# ML estimates for real and hypothetical materials (not calculations)

Formula	Functional	Remark	Work of separation per unit area [J m⁻²]
PrNbO4(22-1)/AlP(111)A interface, coincidence cell 3	ML-r2SCAN+rVV10	this method failed a lab check	1.8
P-3m1 TiTe2(0001) on P4/nmm CaHCl(001)	ML-r2SCAN+rVV10	this method failed a lab check	0.2
AgInS2(101)/Na(110) interface	ML-r2SCAN+rVV10	this method failed a lab check	1.2
LaScO3(100)/Ge(110) interface	ML-r2SCAN+rVV10	this method failed a lab check	1.4
Pb(111)/TlAgTe(001) interface	ML-r2SCAN+rVV10	this method failed a lab check	0.6
hexagonal CdS(11-20)/SrMg2As2(0001) interface	ML-r2SCAN+rVV10	this method failed a lab check	0.8
Pt(110)/MgGeP2(100) interface	ML-r2SCAN+rVV10	this method failed a lab check	3.7
P213 CoSi(110) on Pm-3m NbIr3(110)	ML-r2SCAN+rVV10	this method failed a lab check	4.9
C2/m NbTe2(20-1) on P-4m2 Si3Ge(112) [diamond structure (110)]	ML-r2SCAN+rVV10	this method failed a lab check	0.8
ZrTe2(0001)/MgAl2Se4(0001) interface	ML-r2SCAN+rVV10	this method failed a lab check	0.2
KTaO3(110)/Sb2Te2Se(0001) interface	ML-r2SCAN+rVV10	this method failed a lab check	0.2
Fd-3m Bi2Ir2O7(100) on Cmcm InPO4(010)	ML-r2SCAN+rVV10	this method failed a lab check	1.1
BeSiN2(010)/LaZn5(11-21) interface	ML-r2SCAN+rVV10	this method failed a lab check	2.0
Zr(0001)/NiSi2(111) interface	ML-r2SCAN+rVV10	this method failed a lab check	3.6
ErMg(111)/trigonal La2O3(0001) interface	ML-r2SCAN+rVV10	this method failed a lab check	1.5
NbP(001)/BiI3(0001) interface	ML-r2SCAN+rVV10	this method failed a lab check	1.8